Approximate values from a learned model for real and hypothetical materials (not first-principles results):

With ML-r2SCAN+U and HSE06, we obtain for tetragonal Ag₂BaVS₄ in P-42m, #111 an ε_inf of 5.6. With ML-HSE06, we obtain for tetragonal Na₂BaV₄O₁₂ in P4/nbm, #125 an ε_inf of 3.1. With ML-r2SCAN and r2SCAN+rVV10, we obtain for tetragonal CNBr in P4/nmm, #129 an ε_inf of 2.9. With ML-r2SCAN, we obtain for Nb2O5 in C2/m an ε_inf of 4.7. Calculations on rhombohedral SrLaNS in R3m, #160 with ML-HSE06 yield an ε_inf of 5.7. Calculations on ZnSn(BO3)2 in R-3 with ML-HSE06 yield an ε_inf of 3.3. With ML-r2SCAN, we obtain for orthorhombic MgScInS₄ in Imma, #74 a r2SCAN electronic dielectric constant of 5.9. Calculations on Ca3La2As2O9 in Pc with ML-r2SCAN yield an ε_inf of 3.9. With ML-r2SCANh, we obtain for trigonal CdInGa₅GeAs₈ in P3, #143 an ε_inf of 11. With ML-HSE06, we obtain for cubic BaVO₂ in Fd-3m, #227 an ε_inf of 5.1. With ML-HSE06, we obtain for AgAs3S2 in R-3m an ε_inf of 9. With ML-r2SCAN, we obtain for SrScZrN3 in P-1 a r2SCAN electronic dielectric constant of 7.9.